Estimated by a model fitted to DFT

We ran estimated r2SCAN+rVV10 on P-6m2 NbN(10-11) on Pnma CoB(110) and found that its work of separation per unit area is 4.4 J/m².
When a CaAg (010) (Cmcm)/SrPd5 (0001) (P6/mmm) stack is calculated with estimated r2SCAN+rVV10, the work of separation per unit area is 3.1 J/m².
When a TaIr3 (111) (Pm-3m)/CdTe (111)B (F-43m) stack is calculated with estimated r2SCAN+rVV10 (remark: this method failed a lab check: work of separation), the work of separation per unit area is 1.9 J/m².
When a PtSn (10-10) (P63/mmc)/Pt3Ge (211) (I4/mcm) stack is calculated with estimated r2SCAN+rVV10, the work of separation per unit area is 2.4 J/m².